# Machine-learning estimates for materials that may not exist

* SrMg2As2O8 (R-3): ML-r2SCAN E_f -2.3 eV atom⁻¹
* a-Fe82Si6B8C4: ML-r2SCAN (remark: a learned potential made the glass) mass density ρm 7.3 g/cm^3
* C2H8NNaO6P2 (P-1): ML-HSE06 estimated band-gap energy 7.2 eV
* SnCs2BrCl3 (I4mm): ML-r²SCAN+rVV10 hole eff. mass 0.20 m_0
* Nb2MnS2O4 (I-4): ML-HSE06 estimated band-gap energy 1.7 eV
* melt-quenched amorphous Ge36As23Se30S11: an ML model of a learned potential ρ_mass 4.4 g/cm^3
* Sc-Mg-Pd-Zn compound ScMg2PdZn (P4/mmm): ML-r2SCAN estimated band-gap energy 0.0 eV
* melt-quenched amorphous 87Ga2O3·13Ta2O5: ML-r2SCAN (remark: a learned potential made the glass) energy of formation per atom -2.4 eV atom⁻¹
* Mo (Im-3m), dilute Mn solute: ML-r2SCAN enthalpy of solution from the pure element 0.2 eV
* film of BiTi on a-ZrO2: ML-r2SCAN (remark: a learned potential made the glass) work of separation with slabs frozen at the interface geometry 1.4 J/m2
* Ba2Ge2Bi (Pmn2_1), (120) slab: ML-r2SCAN specific surface energy 0.4 J/m2
* K2Ga2S5 (potassium gallium sulfide) (P-4m2), at 300 kelvin: ML-r2SCAN lattice thermal conductivity κ_pure of isotopically pure material 1.0 W/m-K
* film of La3W on a-HfO2: ML-r2SCAN (remark: a learned potential made the glass; this method failed a lab check) effective work function 3.3 eV
* MoSi2N4 monolayer on a Cu(100) electrode: ML-r²SCAN+rVV10 with HSE06 band edges (remark: this method failed a lab check) electron injection barrier 0.1 eV
* a-Ta65Cu35: ML-r2SCAN (remark: a learned potential made the glass) mass density ρm 14.5 g/cm^3
* Mg4Rh7Sb6 (magnesium rhodium antimonide) (Im-3m), (110) slab: ML-RPBE DFT-RPBE OH adsorption energy -0.6 eV
* Co2CrLiP2O10 (P-42m): ML-r²SCAN+U hole eff. mass 5 m_0
* ZrOs on GaAs(110): ML-r2SCAN interfacial energy 0.6 J/m2
* monolayer MoTe2 on Pd(110): ML-r²SCAN+rVV10 with HSE06 band edges (remark: this method failed a lab check) electron injection barrier 0.9 eV
* film of Mn3Ti on a-SiO2: ML-r2SCAN (remark: a learned potential made the glass) work of separation with slabs frozen at the interface geometry 2.3 J/m2
* Nb2O5 (Pba2), Fe on Nb's site: ML-r²SCAN with HSE06 band edges (remark: further charges may be stable) acceptor ionization energy (0/−) 1.5 eV
* TlIn2GaSe4 (thallium indium gallium selenide) (I222), substitutional manganese impurity at the gallium site: ML-HSE06 (remark: further charges may be stable) acceptor ionization energy (0/−) 0.0 eV
* Zr2Te4O11Br2 (P-1): ML-r²SCAN+rVV10 electron band mass 1.6 m_0
* Fe3In2Al2P3O15 (Pnnm): ML-r²SCAN+U mean linear CTE at 300 K 7 10⁻⁶/K
* Si0.25Ge0.75/Si0.6875Ge0.3125, coherently strained to (001)-oriented Si0.875Sn0.125: ML-HSE06 + SOC (remark: this method failed a lab check) barrier height for holes going from Si0.25Ge0.75 to Si0.6875Ge0.3125 0.3 eV
* Tl2Mg4Cd2Te7 (thallium magnesium cadmium telluride) (I-4m2): ML-r2SCAN estimated band-gap energy 1.4 eV
* PdBO3 (R-3): ML-HSE06 electronic dielectric constant 9
* melt-quenched amorphous 60In2O3·27.2CaO·12.8ZrO2: ML-r2SCAN (remark: a learned potential made the glass) static relative permittivity εr 16
* Co-Rh-Al compound CoRh3Al10 (P6_3/mmc), (21-30) slab: ML-PBEsol work function 4.3 eV
* melt-quenched amorphous Si0.54Al0.27La0.19O0.904N0.578: an ML model of a learned potential ρ_mass 3.7 g/cm^3
* K2LiTaNb2O6 (P63/mmc): ML-r2SCAN estimated band-gap energy 1.7 eV
* Ba-Sr-Cu compound Ba5SrCu4 (R-3m): ML-r2SCAN estimated band-gap energy 0.0 eV